Estimated by a model fitted to DFT

ML-r²SCAN+rVV10 gives a film of Ni3Se2(10-11) on cubic GeTe(100) (remark: this method failed a lab check: work of separation) a work of separation of 0.98 J/m².
ML-r²SCAN+rVV10 gives Cmcm SnSe(010) on Fm-3m SrO(100) a work of separation of 0.44 J/m².
ML-r²SCAN+rVV10 gives P4/mmm BaNb4O6(001) on F-43m InAs(110) (remark: this method failed a lab check: work of separation) a work of separation of 0.67 J/m².
ML-r²SCAN+rVV10 gives a film of V2AlC(0001) on IrGe(001) a work of separation of 4.31 J/m².
ML-r²SCAN+rVV10 predicts that a film of TaN(11-20) [P-62m] on PbClF(001) (remark: this method failed a lab check: work of separation) has a work of separation of 0.36 J/m².
ML-r²SCAN+rVV10 predicts that a film of LiCl(100) on trigonal GeO2(10-11) has a work of separation of 0.89 J/m².
ML-r²SCAN+rVV10 predicts that the LaInO3(010)/Ir(001) interface (remark: this method failed a lab check: a work of adhesion's change between two substrates) has a work of separation of 2.48 J/m².
ML-r²SCAN+rVV10 predicts that a film of GaGeTe(0001) on Ba2ZnSb2(110) has a work of separation of 0.31 J/m².
ML-r²SCAN+rVV10 gives P4/mbm V3B2(100) on Pm-3n V3Si(100) a work of separation of 4.87 J/m².
ML-r²SCAN+rVV10 gives a film of IrSi(010) on TaIr3(111) a work of separation of 4.48 J/m².
ML-r²SCAN+rVV10 gives Im-3m Li(111) on P63/mmc Hf3Al3C5(0001) a work of separation of 1.68 J/m².
ML-r²SCAN+rVV10 predicts that I4/mcm Ta2Si(211) on P6/mmm YCu5(10-10) has a work of separation of 3.27 J/m².
ML-r²SCAN+rVV10 predicts that P6/mmm LaCu2(0001) on F-43m AlSb(111)B (remark: this method failed a lab check: work of separation) has a work of separation of 1.93 J/m².
ML-r²SCAN+rVV10 predicts that a film of tetragonal YSi2(001) on Lu(0001) has a work of separation of 3.03 J/m².
ML-r²SCAN+rVV10 gives the KCl(001)/Ta(110) interface (remark: this method failed a lab check: a work of adhesion's change between two substrates) a work of separation of 0.41 J/m².
ML-r²SCAN+rVV10 predicts that I-42m Cu2CdSnS4(001) on P4/nmm AgLaOS(102) has a work of separation of 0.72 J/m².
ML-r²SCAN+rVV10 gives a film of tetragonal PbTiO3(100) on Ba2NF(0001) a work of separation of 1.21 J/m².
ML-r²SCAN+rVV10 predicts that a film of Ag3Sn(001) on Zr3AlN(001) has a work of separation of 2.26 J/m².
ML-r²SCAN+rVV10 predicts that Fm-3m K2Te(110) on R-3m KHoS2(10-14) has a work of separation of 0.4 J/m².
ML-r²SCAN+rVV10 predicts that a film of SrY2O4(001) on monoclinic HfO2(10-1) has a work of separation of 1.61 J/m².
ML-r²SCAN+rVV10 predicts that a film of Cu(111) on ScB2(11-20) has a work of separation of 3.51 J/m².
ML-r²SCAN+rVV10 predicts that a film of Si(100) on TiS3(001) has a work of separation of 1.36 J/m².
ML-r²SCAN+rVV10 predicts that a film of cubic GaN(110) on Bi4Te3(10-14) has a work of separation of 1.15 J/m².
ML-r²SCAN+rVV10 gives a film of In2Si2O7(110) on YOF(01-12) a work of separation of 1.43 J/m².
ML-r²SCAN+rVV10 predicts that P63/mcm Hf5Ge3(10-11) on Im-3m Nb(110) has a work of separation of 3.65 J/m².
ML-r²SCAN+rVV10 gives P63/mmc Pt2Si3(0001) on Fm-3m TbN(100) (remark: this method failed a lab check: work of separation) a work of separation of 2.17 J/m².
ML-r²SCAN+rVV10 gives a film of Zr2Se(100) on Na(110) a work of separation of 0.91 J/m².
ML-r²SCAN+rVV10 predicts that Fm-3m TaN(100) on P4/mbm YB4(001) has a work of separation of 2.98 J/m².
ML-r²SCAN+rVV10 gives P6/mmm AlB2(10-11) on R-3m NaInSe2(10-14) (remark: this method failed a lab check: work of separation) a work of separation of 0.79 J/m².
ML-r²SCAN+rVV10 predicts that a film of ZrPtGe(001) on NiSi(011) has a work of separation of 2.81 J/m².
ML-r²SCAN+rVV10 predicts that a film of ThGe(100) on TaIr3(100) has a work of separation of 4.12 J/m².
ML-r²SCAN+rVV10 predicts that a film of Nb3B2(111) on Cu3Sn(001) has a work of separation of 3.41 J/m².